Ni2RhSb6 (P-31m) | ML-PBEsol + SOC | intrinsic resistivity at 300 K: 25 uOhm cm
amorphous SiO2/HfO2 gate stack with 75% Tc–25% P oxide dipole layer | ML-r²SCAN (remark: a learned potential made the glass; this method failed a lab check; the HfO2 is largely crystalline) | V_t shift: -0.25 V
Hf2Se (Pnnm) | ML-r²SCAN+rVV10 | predicted bandgap energy: 0.0 eV
NiSb2/α-Ga2O3(0001) | ML-r²SCAN with HSE06 band edges (remark: this method failed a lab check) | electron Schottky barrier: 1.8 eV
In(101) on RuO2(101) (rutile structure) | ML-r²SCAN+rVV10 (remark: this method failed a lab check) | work of separation W_sep: 1.7 J/m2
tilasite (CaMgAsO4F), Si at the As position | ML-HSE (remark: further charges may be stable) | (−/0) defect level above the top of the valence band: 1.3 eV
orthorhombic Ca2Rh2Er5 (Cmce), (1 0 0) surface | ML-r²SCAN+rVV10 | γ_surf: 0.8 J/m2
monoclinic BaGaO5N (Cm) | ML-r²SCAN | rigidity modulus: 17 GPa
amorphous W52Ga25Ta23 oxide | ML-r²SCAN (remark: a learned potential made the glass) | ε(0): 10
orthorhombic VSiAs (Pnma) | ML-r²SCAN | predicted bandgap energy: 0.0 eV
tetragonal Sn2Ni4Sr (I4/mcm), tin–nickel anti-site defect pair, charge: 0 | ML-r²SCAN | antisite pair formation energy (nearby sites): 1.9 eV
triclinic Mg4CsB3N6 (P-1), (0 1 0) surface | ML-r²SCAN | ionization potential (IP): 3.1 eV
P63cm GdGaO3(10-10) covered by P4/nmm TaMoN(001) | ML-r²SCAN+rVV10 with HSE06 band edges (remark: this method failed a lab check; 4f levels left out) | electron Schottky barrier: 0.6 eV
MgB4O7 (Iba2) | ML-r²SCAN | effective mass of electrons: 0.7 m0
monoclinic Ni2Cs4Te5S (Pm), (3 0 -1) surface | ML-r²SCAN+rVV10 | γ_surf: 0.3 J/m2
a-Zr0.45Nb0.31Si0.18Ge0.06O2.155 | ML-r²SCAN+rVV10 (remark: a learned potential made the glass) | dens.: 4.5 g/cc
triclinic C11H11FN2OS (P-1) | ML-r²SCAN+rVV10 | effective mass of electrons: 6 m0
bilayer GeS | ML-r²SCAN+rVV10 (remark: this method failed a lab check) | ideal work of separation: 0.46 J/m2
Lu2Ge2Se5 (P-3m1) | ML-TASK | predicted bandgap energy: 1.5 eV
orthorhombic Fe3Ba4 (Pcc2) | ML-r²SCAN | Drude plasma frequency: 1.2 eV
monolayer SnSe contacted by 1T-TaSe2 | ML-r²SCAN+rVV10 | ideal work of separation (unrelaxed): 0.4 J/m2
tetragonal HfGeO4 (I-4) | ML-r²SCAN | bulk modulus: 20 GPa
amorphous N54B35Sr11 oxynitride with 43% N | ML-r²SCAN (remark: a learned potential made the glass) | ε(0): 7.2
AgZn2InS4 (Cmmm) | ML-HSE | predicted bandgap energy: 0.6 eV